Surrogate-model predictions

## CuAu-I ordered In0.5Ga0.5As (space group P-4m2, tetragonal), nickel–nitrogen complex (Ni_Ga–N_As), chemically ordered alloy
ML-estimated HSE06 hybrid DFT results
binding energy Eb ((N_As-Ni_Ga)^-1 from N_As^0 + Ni_Ga^-1, isolated defects minus complex): 0.15 eV

## MgO (space group Fm-3m), Nb on Mg's site next to interstitial Cl
ML-predicted HSE06 hybrid DFT results
binding energy Eb ((Nb_Mg-Cl_i)^+4 from Nb_Mg^+3 + Cl_i^+1, isolated defects minus complex): -1.24 eV

## wurtzite GaN (space group P63mc), B on Ga's site next to Cl on N's site
ML-predicted HSE06 hybrid DFT results
binding energy Eb (neutral defects, isolated defects minus complex): 1.26 eV

## rhombohedral perovskite LaAlO3, aluminum divacancy (Vac_Al–Vac_Al)
ML-estimated HSE06 hybrid DFT results
binding energy Eb ((Vac_Al-Vac_Al)^0 from Vac_Al^0 + Vac_Al^0, isolated defects minus complex): 1.1 eV

## ordered Hf0.5Zr0.5O2 (space group Pc, monoclinic), germanium–cadmium complex (Ge_Zr–Cd_Zr), chemically ordered alloy
surrogate HSE06 hybrid DFT results
binding energy Eb ((Cd_Zr-Ge_Zr)^-2 from Cd_Zr^-2 + Ge_Zr^0, isolated defects minus complex): 0.31 eV

## rutile TiO2 (space group P4_2/mnm, tetragonal), nickel–fluorine complex (Ni_i–F_O)
ML-predicted HSE06 hybrid DFT results
binding energy Eb ((F_O-Ni_i)^0 from F_O^0 + Ni_i^0, isolated defects minus complex): 0.11 eV

## Si, complex of the vanadium interstitial and vanadium on a lattice site
ML-HSE06 hybrid DFT results
binding energy Eb (neutral defects, isolated defects minus complex): 1.5 eV

## m-ZrO2, chromium–vacancy complex (Cr_i–Vac_O)
estimated HSE06 hybrid DFT results
binding energy Eb (neutral defects, isolated defects minus complex): 1.27 eV

## α-quartz SiO2, potassium–calcium complex (K_i–Ca_Si)
ML-predicted HSE06 hybrid DFT results
binding energy Eb (Fermi level at the valence band maximum, isolated defects minus complex): 0.12 eV

## tungstenite (WS2) (space group P6_3/mmc, hexagonal), selenium–cadmium complex (Se_S–Cd_W)
estimated HSE06 hybrid DFT results
binding energy Eb ((Cd_W-Se_S)^0 from Cd_W^0 + Se_S^0, isolated defects minus complex): 0.17 eV

## baddeleyite-type HfO2, tantalum–niobium complex (Ta_Hf–Nb_Hf)
ML-HSE06 hybrid DFT results
binding energy Eb (Fermi level at the conduction band minimum, isolated defects minus complex): -0.07 eV

## corundum (Al2O3), vacancy–tin complex (Vac_Al–Sn_Al)
ML-HSE06 hybrid DFT results
binding energy Eb ((Sn_Al-Vac_Al)^-1 from Sn_Al^+1 + Vac_Al^-2, isolated defects minus complex): 1.45 eV

## cubic Y2O3 (space group Ia-3, cubic), nickel–hafnium complex (Ni_i–Hf_Y)
ML-estimated HSE06 hybrid DFT results
binding energy Eb ((Hf_Y-Ni_i)^0 from Hf_Y^0 + Ni_i^0, isolated defects minus complex): 0.45 eV

## β-Ga2O3 (space group C2/m, monoclinic), phosphorus–indium complex (P_O–In_Ga)
ML-estimated HSE06 hybrid DFT results
binding energy Eb (Fermi level in the middle of the gap, isolated defects minus complex): -0.05 eV

## zinc-blende GaAs (space group F-43m), Ca on Ga's site next to Te on As's site
ML-HSE06 hybrid DFT results
binding energy Eb ((Ca_Ga-Te_As)^0 from Ca_Ga^-1 + Te_As^+1, isolated defects minus complex): 0.43 eV

## molybdenite (MoS2) (space group P6_3/mmc, hexagonal), complex of the vanadium interstitial and a fluorine substitutional on sulfur
ML-estimated HSE06 hybrid DFT results
binding energy Eb ((F_S-vanadium_i)^0 from F_S^0 + vanadium_i^0, isolated defects minus complex): 1.15 eV

## diamond-cubic Ge (space group Fd-3m), interstitial Be next to interstitial O
estimated HSE06 hybrid DFT results
binding energy Eb (neutral defects, isolated defects minus complex): 0.67 eV

## tetragonal SrTiO3 (space group I4/mcm), Fe on Ti's site next to Si on Ti's site
surrogate HSE06 hybrid DFT results
binding energy Eb ((Fe_Ti-Si_Ti)^-2 from Fe_Ti^-2 + Si_Ti^0, isolated defects minus complex): -0.02 eV

## InGaZnO4 (space group P2/m, monoclinic), tungsten–titanium complex (W_In–Ti_Ga), chemically ordered alloy
ML-HSE06 hybrid DFT results
binding energy Eb ((Ti_Ga-W_In)^+4 from Ti_Ga^+1 + W_In^+3, isolated defects minus complex): -0.68 eV

## 3C-SiC, beryllium–boron complex (Be_Si–B_Si)
ML-estimated HSE06 hybrid DFT results
binding energy Eb ((B_Si-Be_Si)^0 from B_Si^0 + Be_Si^0, isolated defects minus complex): 0.63 eV

## zinc-blende BN, Ti on B's site next to Zn on B's site
surrogate HSE06 hybrid DFT results
binding energy Eb ((Ti_B-Zn_B)^+1 from Ti_B^+1 + Zn_B^0, isolated defects minus complex): 0.41 eV

## Cu2O (space group Pn-3m, cubic), tin–lanthanum complex (Sn_Cu–La_Cu)
ML-HSE06 hybrid DFT results
binding energy Eb ((La_Cu-Sn_Cu)^0 from La_Cu^0 + Sn_Cu^0, isolated defects minus complex): 0.58 eV

## AlN, tin–lithium complex (Sn_Al–Li_Al)
surrogate HSE06 hybrid DFT results
binding energy Eb (neutral defects, isolated defects minus complex): 4.34 eV

## cassiterite (SnO2), manganese–antimony complex (Mn_i–Sb_Sn)
ML-predicted HSE06 hybrid DFT results
binding energy Eb ((Sb_Sn-Mn_i)^+3 from Sb_Sn^+1 + Mn_i^+2, isolated defects minus complex): -0.77 eV

## GaSb, vacancy–aluminum complex (Vac_Sb–Al_Ga)
surrogate HSE06 hybrid DFT results
binding energy Eb (neutral defects, isolated defects minus complex): 0.27 eV

## ZnO, fluorine–indium complex (F_i–In_Zn)
estimated HSE06 hybrid DFT results
binding energy Eb ((In_Zn-F_i)^0 from In_Zn^+1 + F_i^-1, isolated defects minus complex): 0.72 eV

## bixbyite Sc2O3, complex of the vanadium interstitial and the manganese interstitial
ML-predicted HSE06 hybrid DFT results
binding energy Eb ((Mn_i-vanadium_i)^+6 from Mn_i^+3 + vanadium_i^+3, isolated defects minus complex): -1.74 eV

## bixbyite In2O3, oxygen–chlorine complex (O_i–Cl_i)
ML-predicted HSE06 hybrid DFT results
binding energy Eb ((Cl_i-O_i)^+2 from Cl_i^+1 + O_i^+1, isolated defects minus complex): -0.16 eV

## α-SnO (space group P4/nmm), vacancy of Sn next to interstitial Be
surrogate HSE06 hybrid DFT results
binding energy Eb (Fermi level in the middle of the gap, isolated defects minus complex): 2.52 eV

## cubic BAs (space group F-43m, cubic), silicon–lithium complex (Si_As–Li_B)
ML-estimated HSE06 hybrid DFT results
binding energy Eb (neutral defects, isolated defects minus complex): 0.8 eV

## 2H-WSe2, sulfur–fluorine complex (S_Se–F_Se)
ML-predicted HSE06 hybrid DFT results
binding energy Eb ((F_Se-S_Se)^0 from F_Se^0 + S_Se^0, isolated defects minus complex): 0.15 eV

## β-Si3N4, lithium–carbon complex (Li_i–C_i)
ML-HSE06 hybrid DFT results
binding energy Eb ((C_i-Li_i)^0 from C_i^-1 + Li_i^+1, isolated defects minus complex): 1.79 eV